Estimates, from a fitted model

Columns: ML-estimated elastic stiffness c_11 [gigapascals]; ML-estimated bulk modulus [GPa]; ML-estimated linear thermal expansion coefficient [10⁻⁶/K]; ML-estimated volume per atom [Å³]
CrAlNi is 225 147 12.9 12.5
Hf₀.₈Y₀.₂O₁.₉₀₉ is 357 184 7.5 12.0
Al₂MoO₆ (P4₂/mnm, No. 136) is 320 224 6.9 9.6
rubidium lead trichloride is 38.3 20.0 28.9 32
KSb₂F₁₀ is 36.8 16.0 27.3 15.7
Ti₅GaB₂ is 290 146 9.0 13.9
Al2MoPd4 is 257 179 11.6 14.5
K₃Sc₂F₉ is 96 41.9 17.1 15.2
TbVS₄ is 101 61 10.2 22
HfIr₂ is 402 272 7.2 16.3
Co₂InB is 279 173 11.2 11.6
CaIF is 66 24.4 25.1 25
F2 is 6.3 4.01 44.1 15.2
LiRbCl₂ is 38.7 20.3 39.6 27
TeRh₈ is 343 230 9.0 14.8
Ho₅S₉ is 144 90 13.1 20